Estimates for ideal, clean interfaces

ML-predicted r2SCAN+rVV10 predicts that monoclinic GdTaO₄(001) on rhombohedral KYS₂(10-14) has a work of separation of 0.7 J m⁻².
ML-predicted r2SCAN+rVV10 predicts that hexagonal NbSi₂(10-10) on tetragonal ZnF₂(110) (remark: this method failed a lab check: work of separation) has a work of separation of 1.48 J m⁻².